Machine-learning estimates, not calculations

Crystal; Symmetry; Case; Functional; Remark; Result
2H-tungsten(IV) selenide; -; Se-site N paired with Se-site I (NSe–ISe); ML-estimated HSE; -; binding energy (neutral pair from neutral constituents, positive = bound) 1.65 eV
alpha-quartz GeO2; P3121; C on O's site next to N on O's site; ML-estimated HSE; shallow levels aren't counted; (2+/+) level relative to the valence band maximum 1.71 eV